Properties predicted by machine learning (not first-principles results).

Q: What does ML-r²SCAN+rVV10 give for In$_{4}$GeSb$_{2}$S (I$\bar{4}$2m)?
A: The vibrational Helmholtz free energy at 200 K is -9.9 meV atom⁻¹.

Q: What does ML-r²SCAN+rVV10 give for MgRbAs (P$\bar{6}$m2)?
A: The vibrational Helmholtz free energy at 200 K is -4.1 meV atom⁻¹.

Task: estimate the ML-r2SCAN result for PbSF$_{6}$ (P2$_{1}$/c).
Answer: vibrational Helmholtz free energy at 200 K 28.5 meV atom⁻¹

Task: estimate the ML-r2SCAN result for TbLi$_{3}$Te$_{3}$ (R$\bar{3}$).
Answer: vibrational Helmholtz free energy at 200 K 2.3 meV atom⁻¹

Q: What does ML-r2SCAN give for AlZnP3 (P63mc)?
A: The vibrational Helmholtz free energy at 200 K is 33.3 meV atom⁻¹.

Q: What does ML-r2SCAN give for AgCuGa2Se4 (I-42m)?
A: The vibrational Helmholtz free energy at 200 K is -3.9 meV atom⁻¹.

Q: What does ML-r²SCAN+U give for TiV3O9 (Cc)?
A: The vibrational Helmholtz free energy at 200 K is 60.8 meV atom⁻¹.

Q: What does ML-r²SCAN+rVV10 give for Sn$_{4}$Sc$_{3}$YK$_{4}$Se$_{16}$ (Imma)?
A: The vibrational Helmholtz free energy at 200 K is -6.0 meV atom⁻¹.